Rough figures, taken from calculations and perturbed at random

When the silicon–nitrogen complex (Si(Zr)–N(O)) in m-zirconia is calculated with approximate HSE06 (remark: N_O–Si_Zr(+4) has rearranged away from the named sites), the transition level (4+/3+) above Ev is 0.6 eV.

We ran approximate HSE06 on the fluorine–phosphorus complex (F(i)–P(Si)) in zinc-blende Si0.5Ge0.5 (an ordered alloy) (remark: P_Si–F_i(+2) can rearrange into a lower defect) and found that its transition level (2+/0) above Ev is 0.06 eV.

We ran approximate HSE06 on the yttrium–silicon complex (Y(Hf)–Si(Hf)) in monoclinic hafnium oxide (P2_1/c) (remark: the host may rearrange around Si_Hf–Y_Hf(+1)) and found that its double donor level (2+/+) above Ev is -0.07 eV.

When an oxygen divacancy (V(O)–V(O)) in corundum (alumina) is calculated with approximate HSE06, the donor level (+/0) above Ev is 4.72 eV.